Machine-learning estimates, not calculations

* tetragonal tin monoxide, platinum hopping between interstitial positions, +1 charge state: ML-estimated r2SCAN migration barrier 0.8 eV
* 4H-silicon carbide, indium hopping between interstitial positions, +1 charge state: ML-predicted HSE06 migration barrier 2.25 eV
* garnet YAG, gallium hopping between interstitial positions, -1 charge state: surrogate r2SCAN migration barrier 0.61 eV
* zinc-blende boron arsenide, bromine hopping between interstitial positions, -1 charge state: surrogate HSE06 migration barrier 1.57 eV
* aluminum, vacancy-mediated oxygen diffusion on the aluminum sublattice: surrogate r2SCAN migration barrier 0.87 eV
* zinc-blende ZnS, silicon hopping between interstitial positions, -2 charge state: surrogate r2SCAN migration barrier 0.99 eV
* aluminum nitride, phosphorus hopping between interstitial positions, +5 charge state: ML-predicted HSE06 migration barrier 3.15 eV
* cadmium telluride, iodine hopping between interstitial positions, -1 charge state: surrogate r2SCAN migration barrier 0.84 eV
* zinc telluride, vacancy-mediated sulfur diffusion on the tellurium sublattice, -2 charge state: surrogate r2SCAN migration barrier 2.22 eV
* zinc oxide, molybdenum hopping between interstitial positions, +2 charge state: ML-r2SCAN migration barrier 1.23 eV
* zinc-blende boron nitride, chromium hopping between interstitial positions, +2 charge state: ML-estimated r2SCAN migration barrier 2.44 eV
* monoclinic hafnium oxide, vanadium hopping between interstitial positions, +2 charge state: surrogate HSE06 migration barrier 2.91 eV
* wurtzite beryllium oxide, vacancy-mediated fluorine diffusion on the oxygen sublattice, +1 charge state: ML-predicted r2SCAN migration barrier 5.37 eV
* ordered ferroelectric Hf<sub>0.5</sub>Zr<sub>0.5</sub>O<sub>2</sub>, iron hopping between interstitial positions, +1 charge state: estimated r2SCAN migration barrier 1.95 eV
* gallium phosphide, nickel hopping between interstitial positions, +1 charge state: ML-estimated HSE06 migration barrier 0.41 eV
* YOF (space group R-3m), N migration by the interstitial mechanism, rhombohedral, charge +3: surrogate r2SCAN migration barrier 1.07 eV
* monoclinic zirconia, chromium hopping between interstitial positions, neutral: surrogate r2SCAN migration barrier 2.37 eV
* hexagonal lanthanum oxide, vacancy-mediated cadmium diffusion on the lanthanum sublattice, -4 charge state: ML-predicted r2SCAN migration barrier 1.45 eV
* β-gallium oxide, vacancy-mediated niobium diffusion on the gallium sublattice, -1 charge state: ML-predicted r2SCAN migration barrier 2.62 eV
* rhombohedral lithium tantalate, sulfur hopping between interstitial positions, neutral: surrogate HSE06 migration barrier 0.89 eV
* gallium nitride, vacancy-mediated strontium diffusion on the gallium sublattice, -4 charge state: ML-estimated r2SCAN migration barrier 2.58 eV
* Al2O3 (space group R-3c), C migration by the vacancy mechanism, corundum, on Al's site, paired with a vacancy of Al, charge -2: ML-predicted r2SCAN migration barrier 2.5 eV
* Si (space group Fd-3m), Cr migration by the interstitial mechanism, diamond-cubic, charge +2: ML-r2SCAN migration barrier 0.9 eV
* GaSb (space group F-43m), C migration by the interstitial mechanism, zinc-blende, charge +2: ML-predicted r2SCAN migration barrier 0.73 eV
* cuprite cuprous oxide, zinc hopping between interstitial positions, neutral: estimated r2SCAN migration barrier 0.4 eV
* AlAs (space group F-43m), Pd migration by the interstitial mechanism, zinc-blende, charge +1: ML-estimated HSE06 migration barrier 0.4 eV
* InGaAs2 (space group P-4m2), Li migration by the interstitial mechanism, ordered zinc-blende, charge +1: ML-estimated HSE06 migration barrier 0.47 eV
* zinc selenide, gold hopping between interstitial positions, +1 charge state: ML-r2SCAN migration barrier 0.45 eV
* magnesium oxide, iron hopping between interstitial positions, +3 charge state: ML-estimated HSE06 migration barrier 0.87 eV
* TiO2 (space group I41/amd), Cl migration by the vacancy mechanism, anatase, on O's site, paired with a vacancy of O, charge +1: ML-predicted r2SCAN migration barrier 2.75 eV
* platinum, helium hopping between interstitial positions: surrogate r2SCAN migration barrier 0.65 eV
* TiN (space group Fm-3m), In migration by the vacancy mechanism, rock-salt, on N's site, paired with a vacancy of N: surrogate r2SCAN migration barrier 3.82 eV